Machine-learning estimates, not calculations

Task: estimate the ML-estimated HSE06 result for the I_O substitutional defect next to P at a site normally held by O in B1 MgO.
Answer: energy released by the reaction I_O(-1) + P_O(-1) → I_O–P_O(-2) 0.58 eV

Task: estimate the surrogate HSE06 result for the nearest-neighbour pair of one Ta atom in place of a host Hf atom and P substituting for Hf in HfO2 in Pca21 (remark: shallow levels aren't counted).
Answer: transition level for -6/-8 relative to the VBM 5.82 eV

Task: estimate the surrogate HSE06 result for the O_F-Si_Ca pair in CaF2 in Fm-3m.
Answer: pair binding energy at total charge +1 2.48 eV

Q: What does ML-predicted r2SCAN give for As_C + V_C complex carrying total charge -1 in SiC in P63mc (4H)?
A: The energy barrier for diffusion (excluding formation) is 3.94 eV.

Task: estimate the ML-predicted HSE06 result for a vacant O site next to Li occupying one Sr site in antiferrodistortive SrTiO3.
Answer: association energy for Li_Sr(-1) + v_O(+2) → Li_Sr–v_O(+1) 0.17 eV

Task: estimate the ML-estimated r2SCAN result for the +2 state of Co_i in GeO2 in P42/mnm (rutile).
Answer: migration enthalpy 0.51 eV

Task: estimate the ML-predicted HSE06 result for the Be_Si-Sn_Si complex in α-quartz SiO2.
Answer: E_B (neutral) 0.82 eV

Q: What does ML-estimated HSE06 give for C hopping via vacancies in ZnTe in F-43m (zinc-blende, on Te's site, paired with a vacancy of Te, charge -2)?
A: The long-range migration barrier is 2.18 eV.

Q: What does ML-HSE06 give for a complex of Mo at a W site and a Sc_W substitution in bulk 2H-WS2?
A: The reaction energy gain for Mo_W(0) + Sc_W(-2) → Mo_W–Sc_W(-2) is -0.13 eV.

Task: estimate the ML-estimated HSE06 result for a nearest-neighbor pair of interstitial K and Y substituting for Al in α-Al2O3.
Answer: fixed-charge binding energy (q = -1) 0.81 eV

Task: estimate the estimated HSE06 result for a complex of Ca replacing an In atom and a Zn_In substitution in bixbyite In2O3 in Ia-3.
Answer: defect-pair binding energy for Ca_In(0) + Zn_In(0) → Ca_In–Zn_In(0) 1.09 eV

Q: What does ML-predicted HSE06 give for Si on the Hf site beside K substituting for Zr in HfZrO4 in Pc (an ordered alloy)?
A: The complex binding energy with E_F at the host's own trapped hole's level is 0.26 eV.

Task: estimate the ML-estimated HSE06 result for a nearest-neighbor pair of a Co interstitial and F in place of one N atom in BN in F-43m (remark: shallow levels aren't counted).
Answer: energy of the +3/+2 transition above the valence band top 2.02 eV

Task: estimate the ML-DFT-HSE06 result for interstitial H next to interstitial vanadium in C in Fd-3m (remark: shallow levels aren't counted).
Answer: (2+/+) thermodynamic transition level above the valence band edge 0.7 eV

Q: What does surrogate HSE06 give for Ti substituting for Si adjacent to a single Zr atom replacing Si in β-Si3N4 (remark: shallow levels aren't counted)?
A: The transition level below conduction band (0/-1) is 2.3 eV.

Q: What does ML-estimated HSE06 give for the first-neighbour pair formed by Si occupying one Y site and Sc at a site normally held by Y in bixbyite Y2O3?
A: The binding energy (positive if they attract) (between neutral defects) is 0.25 eV.